Estimates for ideal, clean interfaces

formula & theory & work of separation [J/m^2] \\
\hline
SrMg$_{2}$Sb$_{2}$(0001) on cubic copper(I) iodide (110) & ML-r2SCAN+rVV10 & 0.53 \\
lanthanum nitride (100) on silicon(100) & ML-r2SCAN+rVV10 & 3.47 \\
TaNi$_{3}$(100) on indium(110) & ML-r2SCAN+rVV10 & 2.57 \\
Gd$_{2}$BiO$_{2}$(001) on CuMnAs(001) & ML-r2SCAN+rVV10 & 2.8 \\
hafnium(0001) on hexagonal lanthanum(0001) & ML-r2SCAN+rVV10 & 2.5 \\
silver oxide (110) on barium trisulfide (001) & ML-r2SCAN+rVV10 & 0.82 \\
dihafnium silicide (101) on strontium(10$\bar{1}$1) & ML-r2SCAN+rVV10 & 1.54 \\
platinum(100) on potassium(110) & ML-r2SCAN+rVV10 & 1.75 \\